Estimates, from a fitted model

For each compound: ML-estimated formation enthalpy [eV/atom]; ML-estimated thermal conductivity [W m⁻¹ K⁻¹]; ML-estimated mean atomic volume [Å³/atom]; ML-estimated bulk modulus B [GPa]; ML-estimated Debye temperature [K]
RbAlCl4: -2.1 0.77 30.5 11 166
TmSeF: -3.1 4.2 20.6 69 270
MgGa2Cu: -0.19 61 16.22 76 330
P21/c DyN3O9: -1.0 1.6 13.20 26 270
Zn2N6: 0.43 2.9 14.23 28 280
barium hexafluoridoplatinate(IV): -2.6 1.2 14.43 42 231
YbPd2: -0.8 20 17.73 130 213
lithium tetrachloroaurate(III) (C2/c): -0.9 1.2 23.6 16 148
Tl3BF6: -2.3 0.54 18.02 24 143
KScOF2: -3.7 5.5 14.12 80 509
MgRu3Br11: -0.68 0.9 27.2 17 147
Cs2Mo2S7: -0.9 1.1 29.2 14 154
NiB2: -0.15 50 7.75 240 743
Cl2LiO2P: -2.0 1.6 18.68 14 262
Cd2C3: 0.50 12 14.44 80 328
Dy2NiO4: -3.1 3.1 12.06 160 384